{"formula": "amorphous Te0.5Se0.22In0.21Sb0.07", "xc": "ML-r²SCAN+rVV10", "remark": "a learned potential made the glass", "density (d) [g/cm³]": 5.67}
{"formula": "amorphous Ge0.56Se0.4P0.04", "xc": "ML-r²SCAN+rVV10", "remark": "a learned potential made the glass", "density (d) [g/cm³]": 4.79}
{"formula": "amorphous Al41Hf37Sr22 oxynitride with 50% N", "xc": "ML-r²SCAN+rVV10", "remark": "a learned potential made the glass", "density (d) [g/cm³]": 6.08}
{"formula": "amorphous Nb0.76La0.24O2.26", "xc": "ML-r²SCAN+rVV10", "remark": "a learned potential made the glass", "density (d) [g/cm³]": 4.91}
{"formula": "amorphous Ge48Si3Se49", "xc": "ML-r²SCAN+rVV10", "remark": "a learned potential made the glass", "density (d) [g/cm³]": 4.69}
{"formula": "amorphous aluminum hafnium oxynitride (Al0.6Hf0.4O0.85N0.567)", "xc": "ML-r²SCAN+rVV10", "remark": "a learned potential made the glass", "density (d) [g/cm³]": 6.37}
{"formula": "amorphous Zn0.47Sn0.41Ga0.12O1.47", "xc": "ML-r²SCAN+rVV10", "remark": "a learned potential made the glass", "density (d) [g/cm³]": 6.11}
{"formula": "amorphous As55Al30Zr15 oxynitride with 9% N", "xc": "ML-r²SCAN+rVV10", "remark": "a learned potential made the glass", "density (d) [g/cm³]": 4.18}
{"formula": "amorphous K0.47Y0.34P0.19O1.22", "xc": "ML-r²SCAN+rVV10", "remark": "a learned potential made the glass", "density (d) [g/cm³]": 3.62}
{"formula": "amorphous B0.85Zr0.15", "xc": "ML-r²SCAN", "remark": "a learned potential made the glass", "density (d) [g/cm³]": 5.31}
{"formula": "amorphous Mo47Si30Ti23 oxide", "xc": "ML-r²SCAN+rVV10", "remark": "a learned potential made the glass", "density (d) [g/cm³]": 3.76}
{"formula": "amorphous Sn0.46Sr0.22Zn0.19W0.13O1.72", "xc": "ML-r²SCAN+rVV10", "remark": "a learned potential made the glass", "density (d) [g/cm³]": 6.05}